Rough figures, taken from calculations and perturbed at random.

Based on approximate HSE, the interface segregation energy E$_{seg}$ with respect to bulk Si for carbon occupying Ge or Si lattice sites at the interface of Si$_{0.5}$Ge$_{0.5}$ on (001)-oriented silicon (1.69×10¹⁴/cm²) (remark: the alloy is an ordered stand-in) is estimated at -0.05 eV.
Q: What is the approximate HSE impurity segregation energy (interface minus bulk GaN) for an interstitial copper atom at the interface of AlN grown on (0001)-oriented GaN (2.85×10¹⁴/cm²)? A: 0.11 eV.
Modelling C substituting for As or P at the In$_{0.5}$Ga$_{0.5}$P/GaAs(001) interface (1.56×10¹⁴/cm²) with approximate HSE, one finds that the impurity segregation energy (interface minus bulk In$_{0.5}$Ga$_{0.5}$P) is about -0.2 eV.
Approximate r²SCAN interface segregation energy E$_{seg}$ with respect to bulk Si for gallium occupying Ge or Si lattice sites at the interface of Si$_{0.5}$Ge$_{0.5}$ on (001)-oriented silicon (1.69×10¹⁴/cm²) (remark: the alloy is an ordered stand-in): about -0.3 eV.
If you need the impurity segregation energy (interface minus bulk Si$_{0.5}$Ge$_{0.5}$) for Cu (interstitial) at the boundary between the Si$_{0.5}$Ge$_{0.5}$ layer and the underlying Si(001) (1.69×10¹⁴/cm²) (remark: another sort of site lies lower; the alloy is an ordered stand-in), approximate r²SCAN gives about -0.1 eV.
Entry for Tl in place of Si at the interface of GaP on Si(001) (1.69×10¹⁴ per cm²): approximate r²SCAN interface segregation energy E$_{seg}$ with respect to bulk Si = about -0.58 eV.
In the case of Cu (interstitial) at the boundary between the Si$_{0.5}$Ge$_{0.5}$ layer and the underlying Si(001) (0.84×10¹⁴/cm²) (remark: another sort of site lies lower; the alloy is an ordered stand-in), the impurity segregation energy (interface minus bulk Si$_{0.5}$Ge$_{0.5}$) from approximate r²SCAN is -0.29 eV.
